Estimates, from a fitted model

ML-estimated band gap [electronvolts]:
Ta2Pd3S7.99O0.01: 1.18
Cu0.8Ag1.2ZnSnS4: 1.58
orthorhombic BaAg2SiSe4 (Ama2): 1.84
BiGaBr6: 2.67
Cs3Sb1.84In0.16Cl9: 2.91
Sr3MgSc2Ti2O11: 3.62
Nd4Y4ZrSe4O10: 2.57
Ca2ErNbO6: 3.97